Rough figures, taken from calculations and perturbed at random

According to approximate HSE06, C on N's site next to Mg on B's site in hexagonal BN has a complex binding energy, C_N(0) + Mg_B(0) → C_N–Mg_B(0) of 0.67 eV.
At the approximate HSE06 level, a complex of the As-on-Te substitution and one Cl atom in place of a host Te atom at nearest-neighbour separation in zinc-blende CdTe (space group F-43m) shows a binding energy (positive if they attract) (between neutral defects) of 1.59 eV.